Ir5Fe2Ta (Pbam) was studied in ML-DFT (r2SCAN), where its lowest plasma frequency equals 2.29 eV.
Sc2FeAl3 (P63/mmc) was studied in ML-DFT (r2SCAN), where its lowest plasma frequency equals 2.04 eV.
Within ML-DFT (r2SCAN), AlCa2Ge3 (Imma) is found to have a lowest plasma frequency of 2.73 eV.
Within ML-DFT (r2SCAN), GaAu6F12 (R-3) is found to have a lowest plasma frequency of 0.44 eV.
YAu5Rh (Cmcm) was studied in ML-DFT (r2SCAN), where its lowest plasma frequency equals 3.31 eV.
Pt6MgSi4 (P-6m2) was studied in ML-DFT (r2SCAN), where its lowest plasma frequency equals 3.38 eV.
Pt3CdTaMgO12 (P-6m2) was studied in ML-DFT (r2SCAN), where its lowest plasma frequency equals 0.92 eV.
Within ML-DFT (r2SCAN), Mn2AuNi3 (P4/mmm) is found to have a lowest plasma frequency of 5.12 eV.